Estimates from a network trained on simulations for real and hypothetical materials.

Compound, Space group, Method, Result
InScO4, P21/c, ML-HSE06, optical dielectric constant 4.0
HfO2 (110) (Pca21)/cubic CsBr (110), -, ML-r²SCAN+rVV10 with HSE06 band edges, valence band offset E_v(film) − E_v(substrate) -0.1 eV